* HfSc₅C₄ in C2/m: ML-r²SCAN C66 100.7 GPa
* Na₃Li₃AlSiAs₃ in C2/c: ML-r²SCAN C66 24.7 GPa
* LiTmTiO4 in Pnma: ML-r²SCAN C66 63.0 GPa
* BaSr3Ac2Cr6O16 in P4/mmm: ML-r2SCAN+U C66 111.4 GPa
* LaRu₂Ga in Pmmn: ML-r²SCAN C66 44.8 GPa
* Ge₂BiSb₄PS₁₁ in P2₁/m: ML-r2SCAN+rVV10 C66 15.9 GPa
* RaLaYNiO₅ in P2₁/c: ML-r2SCAN+U C66 58.8 GPa
* Nb₃Mo₂Cu in P4/mmm: ML-r²SCAN C66 49.5 GPa
* Pu₂ZrCN₂O₄ in P1: ML-r²SCAN C66 53.0 GPa
* YRhSi in P2₁/c: ML-r²SCAN C66 57.8 GPa
* Sr₂IrRh in Immm: ML-r2SCAN+rVV10 C66 29.2 GPa
* Sb₂BeIn in P4/mmm: ML-r²SCAN C66 20.7 GPa
* Hf₂Nb₂Ge₄IrRh in P4/mmm: ML-r²SCAN C66 108.9 GPa
* Ca4AuGa3 in Pmm2: ML-r²SCAN C66 37.2 GPa
* Tm2Zn2Mg in P4/mbm: ML-r²SCAN C66 45.0 GPa
* ZrPa3Co2Ge6B2 in P1: ML-r²SCAN C66 86.2 GPa
* FeSnMoO₆ in P4₂nm: ML-r2SCAN+U C66 201.2 GPa
* UPd₂Si₂ in I4/mmm: ML-r²SCAN C66 47.9 GPa
* MnW2Zn2 in C2/m: ML-r²SCAN C66 97.9 GPa
* La₂Ce₄SnGe₃ in P4̄m2: ML-r²SCAN C66 40.2 GPa
* TeZrCu in Cmcm: ML-r²SCAN C66 31.7 GPa
* La4RhPtTe2 in P-4m2: ML-r2SCAN+rVV10 C66 26.3 GPa
* Ba₂Ca₆P₂Pt₂Au in C2/m: ML-r2SCAN+rVV10 C66 19.0 GPa
* SiO(SO₃) in Pna2₁: ML-r2SCAN+rVV10 C66 13.6 GPa